{"compound": "amorphous Ge₅₃As₁₉Se₂₀S₈ (at.%)", "method": "ML-r2SCAN+D3", "remark": "a learned potential made the glass", "energy of formation [eV atom⁻¹]": -0.02}